Compound; Method; Remark; Gate threshold voltage shift [V]
amorphous SiO2/HfO2 interface with 3.6×10¹⁴ cations per cm² (50% Ge, 50% Sc) added as an oxide layer; ML-r²SCAN; "a learned potential made the glass; this method failed a lab check; the HfO2 is largely crystalline"; -0.090
amorphous SiO2/HfO2 with an oxide layer of 50% La and 50% Pb; ML-r²SCAN; "a learned potential made the glass; this method failed a lab check; the HfO2 is largely crystalline"; -0.804
amorphous SiO2/HfO2 with an oxide layer of 75% Ga and 25% Sn; ML-r²SCAN; "a learned potential made the glass; this method failed a lab check; the HfO2 is largely crystalline"; 0.082
amorphous SiO2/HfO2 with an oxide layer of 50% Al and 50% Li, at 3.6×10¹⁴ cations/cm²; ML-r²SCAN; "a learned potential made the glass; this method failed a lab check; the HfO2 is largely crystalline"; -0.511
amorphous SiO2/HfO2 stack with an oxide layer whose cations are 75% molybdenum and 25% beryllium; ML-r²SCAN; "a learned potential made the glass; this method failed a lab check; the HfO2 is largely crystalline"; -0.121
amorphous SiO2/HfO2 stack with an oxide layer whose cations are 50% indium and 50% tellurium; ML-r²SCAN; "a learned potential made the glass; this method failed a lab check; the HfO2 is largely crystalline"; -0.430
amorphous SiO2/HfO2 stack with an oxide layer whose cations are 75% holmium and 25% thulium; ML-r²SCAN; "a learned potential made the glass; this method failed a lab check; the HfO2 is largely crystalline"; -0.317
amorphous SiO2/HfO2 stack with an oxide layer whose cations are 50% praseodymium and 50% zirconium; ML-r²SCAN; "a learned potential made the glass; this method failed a lab check; the HfO2 is largely crystalline"; -0.373
amorphous SiO2/HfO2 stack with an oxide layer whose cations are 50% lutetium and 50% strontium; ML-r²SCAN; "a learned potential made the glass; this method failed a lab check; the HfO2 is largely crystalline"; -0.751
amorphous SiO2/HfO2 stack with an oxide layer whose cations are 75% tantalum and 25% polonium; ML-r²SCAN; "a learned potential made the glass; this method failed a lab check; the HfO2 is largely crystalline"; -0.675
amorphous SiO2/HfO2 stack with an oxide layer whose cations are 50% dysprosium and 50% zirconium; ML-r²SCAN; "a learned potential made the glass; this method failed a lab check; the HfO2 is largely crystalline"; -0.233
amorphous SiO2/HfO2 stack with an oxide layer whose cations are 75% gallium and 25% mercury; ML-r²SCAN; "a learned potential made the glass; this method failed a lab check; the HfO2 is largely crystalline"; -0.292
amorphous SiO2/HfO2 stack with an oxide layer whose cations are 75% yttrium and 25% technetium; ML-r²SCAN; "a learned potential made the glass; this method failed a lab check; the HfO2 is largely crystalline"; -0.362
amorphous SiO2/HfO2 with an oxide layer of 50% Be and 50% Mg; ML-r²SCAN; "a learned potential made the glass; this method failed a lab check; the HfO2 is largely crystalline"; -0.148
amorphous SiO2/HfO2 stack with an oxide layer whose cations are 75% tungsten and 25% beryllium; ML-r²SCAN; "a learned potential made the glass; this method failed a lab check; the HfO2 is largely crystalline"; -0.082
amorphous SiO2/HfO2 stack with an oxide layer whose cations are 50% molybdenum and 50% praseodymium; ML-r²SCAN; "a learned potential made the glass; this method failed a lab check; the HfO2 is largely crystalline"; -0.401
amorphous SiO2/HfO2 stack with an oxide layer whose cations are 75% calcium and 25% actinium; ML-r²SCAN; "a learned potential made the glass; this method failed a lab check; the HfO2 is largely crystalline"; -0.830
amorphous SiO2/HfO2 stack with an oxide layer whose cations are 50% barium and 50% radium; ML-r²SCAN; "a learned potential made the glass; this method failed a lab check; the HfO2 is largely crystalline"; -1.271
amorphous SiO2/HfO2 stack with an oxide layer whose cations are 75% polonium and 25% phosphorus; ML-r²SCAN; "a learned potential made the glass; this method failed a lab check; the HfO2 is largely crystalline"; -0.980
amorphous SiO2/HfO2 interface with 10.9×10¹⁴ cations per cm² (50% Ba, 50% Sr) added as an oxide layer; ML-r²SCAN; "a learned potential made the glass; this method failed a lab check; the HfO2 is largely crystalline"; -1.289
amorphous SiO2/HfO2 stack with an oxide layer whose cations are 75% lutetium and 25% indium; ML-r²SCAN; "a learned potential made the glass; this method failed a lab check; the HfO2 is largely crystalline"; -0.193
amorphous SiO2/HfO2 stack with an oxide layer whose cations are 50% calcium and 50% praseodymium; ML-r²SCAN; "a learned potential made the glass; this method failed a lab check; the HfO2 is largely crystalline"; -0.777
amorphous SiO2/HfO2 with an oxide layer of 50% Ca and 50% Eu; ML-r²SCAN; "a learned potential made the glass; this method failed a lab check; the HfO2 is largely crystalline"; -0.663
amorphous SiO2/HfO2 stack with an oxide layer whose cations are 50% cesium and 50% zirconium; ML-r²SCAN; "a learned potential made the glass; this method failed a lab check; the HfO2 is largely crystalline"; -1.140
amorphous SiO2/HfO2 stack with an oxide layer whose cations are 50% barium and 50% thorium; ML-r²SCAN; "a learned potential made the glass; this method failed a lab check; the HfO2 is largely crystalline"; -0.938
amorphous SiO2/HfO2 stack with an oxide layer whose cations are 75% scandium and 25% niobium; ML-r²SCAN; "a learned potential made the glass; this method failed a lab check; the HfO2 is largely crystalline"; -0.095
amorphous SiO2/HfO2 stack with an oxide layer whose cations are 50% gallium and 50% lutetium; ML-r²SCAN; "a learned potential made the glass; this method failed a lab check; the HfO2 is largely crystalline"; -0.078
amorphous SiO2/HfO2 stack with an oxide layer whose cations are 75% tellurium and 25% tantalum; ML-r²SCAN; "a learned potential made the glass; this method failed a lab check; the HfO2 is largely crystalline"; -0.823
amorphous SiO2/HfO2 stack with an oxide layer whose cations are 50% barium and 50% samarium; ML-r²SCAN; "a learned potential made the glass; this method failed a lab check; the HfO2 is largely crystalline"; -1.003
amorphous SiO2/HfO2 stack with an oxide layer whose cations are 75% thorium and 25% zirconium; ML-r²SCAN; "a learned potential made the glass; this method failed a lab check; the HfO2 is largely crystalline"; -0.334
amorphous SiO2/HfO2 with an oxide layer of 50% Mg and 50% P; ML-r²SCAN; "a learned potential made the glass; this method failed a lab check; the HfO2 is largely crystalline"; -0.319
amorphous SiO2/HfO2 interface with 3.6×10¹⁴ cations per cm² (50% Bi, 50% W) added as an oxide layer; ML-r²SCAN; "a learned potential made the glass; this method failed a lab check; the HfO2 is largely crystalline"; -0.485